PbSn0.5Ti0.5O3/Ba0.5Pb0.5ZrO3 on LaScO3(001) by an ML model of a dielectric-dependent hybrid + SOC (remark: this method failed a lab check) → valence-band edge of PbSn₀.₅Ti₀.₅O₃ above that of Ba₀.₅Pb₀.₅ZrO₃ 0.1 eV
β-Al0.5In0.5GaO3/β-AlGaO3 on β-Al0.5In0.5GaO3(001) by an ML model of a dielectric-dependent hybrid + SOC (remark: this method failed a lab check) → valence-band edge of β-Al₀.₅In₀.₅GaO₃ above that of β-AlGaO₃ 0.3 eV
PbSn0.5Ti0.5O3/BaSnO3 on KTaO3(001) by an ML model of a dielectric-dependent hybrid + SOC (remark: this method failed a lab check) → valence-band edge of PbSn₀.₅Ti₀.₅O₃ above that of BaSnO₃ 1.4 eV
strontium titanate/silver tantalate heterojunction, coherently strained to (001)-oriented KTaO₃ by an ML model of a dielectric-dependent hybrid + SOC (remark: this method failed a lab check) → valence-band edge of SrTiO₃ above that of AgTaO₃ -0.3 eV
β-(Al₀.₃₇₅Ga₀.₆₂₅)₂O₃/β-Al₁.₂₅In₀.₂₅Ga₀.₅O₃ heterojunction, coherently strained to (010)-oriented β-AlGaO₃ by an ML model of a dielectric-dependent hybrid + SOC (remark: this method failed a lab check) → valence-band edge of β-Al₀.₇₅Ga₁.₂₅O₃ above that of β-Al₁.₂₅In₀.₂₅Ga₀.₅O₃ 0.2 eV
β-AlGaO₃/β-Al₀.₂₅In₀.₂₅Ga₁.₅O₃ heterojunction, coherently strained to (001)-oriented β-Al₀.₅Ga₁.₅O₃ by an ML model of a dielectric-dependent hybrid + SOC (remark: this method failed a lab check) → valence-band edge of β-AlGaO₃ above that of β-Al₀.₂₅In₀.₂₅Ga₁.₅O₃ -0.2 eV
lead hafnate/strontium hafnate heterojunction, coherently strained to (001)-oriented BaSnO₃ by an ML model of a dielectric-dependent hybrid + SOC (remark: this method failed a lab check) → valence-band edge of PbHfO₃ above that of SrHfO₃ 1.2 eV
KTa₀.₅Sb₀.₅O₃/lanthanum gallate heterojunction, coherently strained to (001)-oriented PrScO₃ by an ML model of a dielectric-dependent hybrid + SOC (remark: this method failed a lab check) → valence-band edge of KTa₀.₅Sb₀.₅O₃ above that of LaGaO₃ -0.3 eV
LaGa₀.₇₅Sc₀.₂₅O₃/strontium hafnate heterojunction, coherently strained to (001)-oriented CaZr₀.₅Ge₀.₅O₃ by an ML model of a dielectric-dependent hybrid + SOC (remark: this method failed a lab check) → valence-band edge of LaGa₀.₇₅Sc₀.₂₅O₃ above that of SrHfO₃ 0.4 eV
PbZrO3/Sr0.5Pb0.5TiO3 on LaAl0.5Y0.5O3(001) by an ML model of a dielectric-dependent hybrid + SOC (remark: this method failed a lab check) → valence-band edge of PbZrO₃ above that of Sr₀.₅Pb₀.₅TiO₃ -0.1 eV
strontium stannate/sodium antimonate heterojunction, coherently strained to (001)-oriented BaZr₀.₇₅Ti₀.₂₅O₃ by an ML model of a dielectric-dependent hybrid + SOC (remark: this method failed a lab check) → valence-band edge of SrSnO₃ above that of NaSbO₃ -0.2 eV
β-Al₀.₅In₀.₂₅Ga₁.₂₅O₃/β-AlGaO₃ heterojunction, coherently strained to (010)-oriented β-Ga₂O₃ by an ML model of a dielectric-dependent hybrid + SOC (remark: this method failed a lab check) → valence-band edge of β-Al₀.₅In₀.₂₅Ga₁.₂₅O₃ above that of β-AlGaO₃ 0.1 eV
sodium tantalate/Ba₀.₅Pb₀.₅TiO₃ heterojunction, coherently strained to (001)-oriented SrTiO₃ by an ML model of a dielectric-dependent hybrid + SOC (remark: this method failed a lab check) → valence-band edge of NaTaO₃ above that of Ba₀.₅Pb₀.₅TiO₃ -1.4 eV
YSc₀.₂₅In₀.₇₅O₃/Ba₀.₅Sr₀.₅Sn₀.₅Ti₀.₅O₃ heterojunction, coherently strained to (001)-oriented KTa₀.₂₅Nb₀.₇₅O₃ by an ML model of a dielectric-dependent hybrid + SOC (remark: this method failed a lab check) → valence-band edge of YSc₀.₂₅In₀.₇₅O₃ above that of Ba₀.₅Sr₀.₅Sn₀.₅Ti₀.₅O₃ 0.3 eV
β-Al₁.₅In₀.₂₅Ga₀.₂₅O₃/β-(Al₀.₃₇₅Ga₀.₆₂₅)₂O₃ heterojunction, coherently strained to (010)-oriented β-In₀.₂₅Ga₁.₇₅O₃ by an ML model of a dielectric-dependent hybrid + SOC (remark: this method failed a lab check) → valence-band edge of β-Al₁.₅In₀.₂₅Ga₀.₂₅O₃ above that of β-Al₀.₇₅Ga₁.₂₅O₃ -0.2 eV
β-(Al₀.₂₅Ga₀.₇₅)₂O₃/β-(Al₀.₆₂₅Ga₀.₃₇₅)₂O₃ heterojunction, coherently strained to (2̄01)-oriented β-Ga₂O₃ by an ML model of a dielectric-dependent hybrid + SOC (remark: this method failed a lab check) → valence-band edge of β-Al₀.₅Ga₁.₅O₃ above that of β-Al₁.₂₅Ga₀.₇₅O₃ 0.2 eV
BaTiO3/La0.5Y0.5ScO3 on SrTiO3(001) by an ML model of a dielectric-dependent hybrid + SOC (remark: this method failed a lab check) → valence-band edge of BaTiO₃ above that of La₀.₅Y₀.₅ScO₃ 0.3 eV
Ba₀.₅Pb₀.₅HfO₃/Ba₀.₅Sr₀.₅ZrO₃ heterojunction, coherently strained to (001)-oriented BiIn₀.₇₅Lu₀.₂₅O₃ by an ML model of a dielectric-dependent hybrid + SOC (remark: this method failed a lab check) → valence-band edge of Ba₀.₅Pb₀.₅HfO₃ above that of Ba₀.₅Sr₀.₅ZrO₃ 0.8 eV
CaSnO3/K0.5Ag0.5TaO3 on KNbO3(001) by an ML model of a dielectric-dependent hybrid + SOC (remark: this method failed a lab check) → valence-band edge of CaSnO₃ above that of K₀.₅Ag₀.₅TaO₃ -0.9 eV
LaAl0.5Lu0.5O3/PbHfO3 on PbSnO3(001) by an ML model of a dielectric-dependent hybrid + SOC (remark: this method failed a lab check) → valence-band edge of LaAl₀.₅Lu₀.₅O₃ above that of PbHfO₃ -0.6 eV
silver antimonate/calcium stannate heterojunction, coherently strained to (001)-oriented CaHfO₃ by an ML model of a dielectric-dependent hybrid + SOC (remark: this method failed a lab check) → valence-band edge of AgSbO₃ above that of CaSnO₃ 1.4 eV
sodium antimonate/Sr₀.₅Pb₀.₅SnO₃ heterojunction, coherently strained to (001)-oriented NdGaO₃ by an ML model of a dielectric-dependent hybrid + SOC (remark: this method failed a lab check) → valence-band edge of NaSbO₃ above that of Sr₀.₅Pb₀.₅SnO₃ -1.6 eV
β-In0.25Ga1.75O3/β-Al1.5Ga0.5O3 on β-AlIn0.25Ga0.75O3(−201) by an ML model of a dielectric-dependent hybrid + SOC (remark: this method failed a lab check) → valence-band edge of β-In₀.₂₅Ga₁.₇₅O₃ above that of β-Al₁.₅Ga₀.₅O₃ 0.5 eV
lanthanum scandate/lead metastannate heterojunction, coherently strained to (001)-oriented LaGaO₃ by an ML model of a dielectric-dependent hybrid + SOC (remark: this method failed a lab check) → valence-band edge of LaScO₃ above that of PbSnO₃ -0.5 eV